Machine-learning estimates, not calculations

formula, symmetry, system, functional, remark, result
ordered crystalline InGaZnO4, P2/m, "interstitial vanadium diffusion, +3 charge state", ML-r²SCAN, -, migration barrier 1.12 eV
rhombohedral LaAlO3, R-3c, Mn–Fe complex (Mn(Al)–Fe(La)), ML-HSE, shallow levels aren't counted, charge-state transition level (4-/3-) referenced to the VBM 5.25 eV
anatase TiO2, I4_1/amd, "interstitial Mo (Mo(i)) diffusion, +2 charge state", ML-estimated r²SCAN, -, migration barrier 1.39 eV
3C-SiC, F-43m, Sc on Si's site next to interstitial Li, ML-HSE, -, "pair binding energy (Sc(Si)⁰ + Li(i)⁺ → (Sc(Si)–Li(i))⁺, positive means attraction) 0.56 eV"
diamond cubic Si, -, N–B complex (N(i)–B(Si)), estimated HSE, -, "pair binding energy (E_F at the VBM, positive means attraction) 1.24 eV"
zinc-blende AlAs, F-43m, "interstitial P (P(i)) diffusion, -1 charge state", estimated r²SCAN, -, migration barrier 0.93 eV
wurtzite GaN, -, Ta–Fe complex (Ta(Ga)–Fe(Ga)), ML-estimated HSE, -, "pair binding energy (Fe(Ga)⁰ + Ta(Ga)²⁺ → (Fe(Ga)–Ta(Ga))²⁺, positive means attraction) 0.11 eV"
monoclinic HfO2, P2_1/c, Mn–Li complex (Mn(i)–Li(i)), ML-HSE, shallow levels aren't counted, charge-state transition level (+/2+) referenced to the VBM 3.22 eV